Estimates only: a machine-learned model predicted what each named method would give, and no value below is a calculation or measurement. Some random noise has been added.

The predicted E_bind (> 0 is attractive) for neutral pair from neutral constituents for As on O's site next to Cr on Si's site in Si2N2O (Cmc21), using ML-HSE06 hybrid DFT, is about 2.2 eV.
The ML-HSE06 hybrid DFT number for the binding energy (positive if they attract) (between neutral defects) of a complex of a Si atom occupying a Ga lattice site and Ti at an interstitial site (Si_Ga–Tiᵢ) in CuAu-type InGaAs₂ (modeled as an ordered alloy) is 0.4 eV.
At the ML-HSE06 hybrid DFT level, the pair binding energy for neutral pair from neutral constituents (isolated defects minus complex) for interstitial Cl next to interstitial Ru in zinc-blende ZnS (F-43m) is 2.9 eV.
Modelling a defect pair of a boron vacancy defect and an interstitial aluminum atom in cubic BAs with ML-HSE06 hybrid DFT, one finds that the binding energy Eb (neutral pair from neutral constituents, positive = bound) is 4.85 eV.
The predicted binding energy (positive if they attract) (between neutral defects) for As_O–C_i in α-quartz germania, using ML-HSE06 hybrid DFT, is 0.83 eV.
Property: E_bind for neutral pair from neutral constituents (energy cost of separating the pair); system: the Cr_{Mg}-Zr_{i} complex in B1 MgO; ML-HSE06 hybrid DFT value: about 5.1 eV.
Within the ML-HSE06 hybrid DFT approximation, the association energy (neutral pair from neutral constituents, positive if bound) for a pair made of Mn at an interstitial site and W at an interstitial site (Mn_i–W_i) in rutile titanium dioxide (P42/mnm) takes the value about -0.3 eV.
Next is a pair made of H on the C site and Na on the Si site in 3C-SiC, where ML-HSE06 hybrid DFT puts the binding energy (positive if they attract) (between neutral defects) at 2.67 eV.
[ML-HSE06 hybrid DFT] The pairing energy (energy released on pairing) for neutral defects for a vacancy of Zn next to interstitial O in InGaZnO4 (P2/m, an ordered alloy) is about 1.7 eV.
Entry for interstitial C next to interstitial Co (C_i–Co_i) in indium phosphide: ML-HSE06 hybrid DFT pairing energy for neutral defects (energy released on pairing) = about 2.4 eV.
